Approximate values: calculated results with some random noise added.

Applied to interstitial Cu at the In0.25Ga0.75As/GaAs(001) interface (1.56 × 10¹⁴ atoms per square centimeter), approximate HSE gives the E_seg (relative to bulk GaAs) as -0.19 eV.
For Ti on Hf's site next to interstitial O in monoclinic HfO2 (P21/c), the approximate HSE transition level ε(2-/3-) measured down from the CBM is about 1.80 eV.
Approximate r2SCAN (Ansatz, unrelaxed, spin orbit: False) | a-Ti0.50(Si,Ge)0.50/Si0.5Ge0.5 (contact sample 17, dopant: In on Ge, plane 2, site 3, NN: 2 Ge, 2 Si) | ΦBn shift | about 0.30 eV
What does approximate r2SCAN+rVV10 with HSE06 band edges give for the band offset VBM(TlBr) − VBM(SiO2) of SiO2(100) [P41212] with a TlBr(110) overlayer? about 2.51 eV.
The upper bound to the energy barrier for migration in three dimensions obtained with approximate r²SCAN for diffusion of interstitial Zr in zircon-type HfSiO4 (4+ charge state) is about 2.28 eV.
Our approximate HSE estimate of the binding energy of the complex for neutral defects (positive = bound) for Ge on Zr's site next to La on Zr's site in monoclinic ZrO2 (P21/c) is about 0.94 eV.
When Mg on Ge's site in α-quartz GeO2 (P3121) (remark: the host may rearrange around Mg_Ge(0); the host may rearrange around Mg_Ge(+1)) is treated with approximate r²SCAN, the transition level ε(+/0) measured from the VBM is 1.10 eV.
If approximate r²SCAN is used for N on O's site next to Ta on Hf's site in HfO2 (Pca21), the resulting relative energy of the most stable configuration found at 4.22 Å separation (q = 0, closest pair set to zero) is 0.5 eV.
The table lists the approximate HSE binding energy of the complex for Fermi level at the conduction band minimum (positive = bound) for Ca on Ga's site next to Fe on Ga's site in wurtzite GaN (P63mc) as -0.44 eV.
Modelling the B-doped a-Ti0.50Si0.50/Si contact (sample 3, dopant on Si site 2 in the film, coordination 4 Ti + 4 Si) with approximate HSE06 (VASP, unrelaxed, k points: 2), one finds that the segregation energy E_seg from the bulk is -0.98 eV.
